# Estimates from a network trained on simulations for known or invented materials (not first-principles results)

We ran ML-r2SCAN+rVV10 on ThNiSn(110) covered by SrNb2O6(010) (remark: this method failed a lab check) and found that its work of interfacial separation is 1.46 J m⁻². When BaMg2P2(10-11) covered by W2C(010) is calculated with ML-r2SCAN+rVV10 (remark: this method failed a lab check), the work of interfacial separation is 1.94 J m⁻². When InSiTe3(0001) covered by MgF2(100) is calculated with ML-r2SCAN+rVV10 (remark: this method failed a lab check), the work of interfacial separation is 0.19 J m⁻². When CaO2(001) covered by ZrW2(111) is calculated with ML-r2SCAN+rVV10 (remark: this method failed a lab check), the work of interfacial separation is 6.96 J m⁻². When R-3 Ba2BiSbO6(11-20) on P-4m2 InGaP2(112) [zincblende (110)] is calculated with ML-r2SCAN+rVV10 (remark: this method failed a lab check), the work of interfacial separation is 1.13 J m⁻². We ran ML-r2SCAN+rVV10 on BaS3(001) covered by NaLuS2(0001) (remark: this method failed a lab check) and found that its work of interfacial separation is 0.31 J m⁻². We ran ML-r2SCAN+rVV10 on Ta3B2(100) covered by CaAg(001) (remark: this method failed a lab check) and found that its work of interfacial separation is 2.66 J m⁻². We ran ML-r2SCAN+rVV10 on NaTmS2(10-14) covered by InAs(110), lattice match 2 (remark: this method failed a lab check) and found that its work of interfacial separation is 0.40 J m⁻². We ran ML-r2SCAN+rVV10 on Si(100) covered by Sr4P2O(110) (remark: this method failed a lab check) and found that its work of interfacial separation is 1.37 J m⁻². When cubic GeTe(111) covered by TmNiSb(110) is calculated with ML-r2SCAN+rVV10 (remark: this method failed a lab check), the work of interfacial separation is 1.49 J m⁻². When CaS(100) covered by PtGe2(101) is calculated with ML-r2SCAN+rVV10 (remark: this method failed a lab check), the work of interfacial separation is 0.75 J m⁻². When TaON(100) covered by W2C(111), lattice match 2 is calculated with ML-r2SCAN+rVV10 (remark: this method failed a lab check), the work of interfacial separation is 2.57 J m⁻². When AlN(10-10) covered by Ba5Sb4(201) is calculated with ML-r2SCAN+rVV10 (remark: this method failed a lab check), the work of interfacial separation is 1.16 J m⁻². When Fm-3m Th(100) on F-43m BeTe(100) is calculated with ML-r2SCAN+rVV10 (remark: this method failed a lab check), the work of interfacial separation is 1.73 J m⁻². When Te2O5(001) covered by Bi(01-15) is calculated with ML-r2SCAN+rVV10 (remark: this method failed a lab check), the work of interfacial separation is 0.47 J m⁻². When TiSi2(001) [Fddd] covered by MgGeAs2(110) is calculated with ML-r2SCAN+rVV10 (remark: this method failed a lab check), the work of interfacial separation is 1.66 J m⁻². When LaYO3(001) covered by TaS2(0001), lattice match 3 is calculated with ML-r2SCAN+rVV10 (remark: this method failed a lab check), the work of interfacial separation is 0.70 J m⁻². We ran ML-r2SCAN+rVV10 on BaI2(100) covered by YNiSb(100) (remark: this method failed a lab check) and found that its work of interfacial separation is 0.81 J m⁻². When CuGaTe2(110) covered by cubic LaAlO3(110) is calculated with ML-r2SCAN+rVV10 (remark: this method failed a lab check), the work of interfacial separation is 0.81 J m⁻². We ran ML-r2SCAN+rVV10 on YAlO3(100) covered by GeSe(001), lattice match 2 (remark: this method failed a lab check) and found that its work of interfacial separation is 0.65 J m⁻². When I4/mmm NbGa3(101) on F-43m AlAs(110) is calculated with ML-r2SCAN+rVV10 (remark: this method failed a lab check), the work of interfacial separation is 1.54 J m⁻². We ran ML-r2SCAN+rVV10 on Ti2InN(0001) covered by ErSb(100), lattice match 2 (remark: this method failed a lab check) and found that its work of interfacial separation is 2.53 J m⁻². We ran ML-r2SCAN+rVV10 on P212121 As2O5(101) on P-3m1 HfS2(0001) (remark: this method failed a lab check) and found that its work of interfacial separation is 0.28 J m⁻². We ran ML-r2SCAN+rVV10 on cubic C(111) covered by WS2(0001) (remark: this method failed a lab check) and found that its work of interfacial separation is 0.89 J m⁻². When P63/mmc Mg(0001) on I-42d CuGaSe2(101), fit 2 is calculated with ML-r2SCAN+rVV10 (remark: this method failed a lab check), the work of interfacial separation is 0.96 J m⁻². We ran ML-r2SCAN+rVV10 on P6/mmm BaAg5(10-10) on Fm-3m Cu(111), fit 2 (remark: this method failed a lab check) and found that its work of interfacial separation is 2.13 J m⁻². When I41/amd YSi2(103) on P41212 SiO2(001) is calculated with ML-r2SCAN+rVV10 (remark: this method failed a lab check), the work of interfacial separation is 1.69 J m⁻². When YPt2(111) covered by AgIn5Se8(001), lattice match 4 is calculated with ML-r2SCAN+rVV10 (remark: this method failed a lab check), the work of interfacial separation is 2.38 J m⁻². When monoclinic MoO2(100) covered by NbAs2(20-1), lattice match 3 is calculated with ML-r2SCAN+rVV10 (remark: this method failed a lab check), the work of interfacial separation is 1.21 J m⁻². We ran ML-r2SCAN+rVV10 on ZnAl2O4(110) covered by Ba2MgWO6(110) (remark: this method failed a lab check) and found that its work of interfacial separation is 1.96 J m⁻². When Ba2Nb5O9(001) covered by AlInP2(100) [zincblende (110)] is calculated with ML-r2SCAN+rVV10 (remark: this method failed a lab check), the work of interfacial separation is 0.90 J m⁻². When hexagonal ZnS(10-10) [4H polytype] covered by ZrW2(111) is calculated with ML-r2SCAN+rVV10 (remark: this method failed a lab check), the work of interfacial separation is 2.57 J m⁻².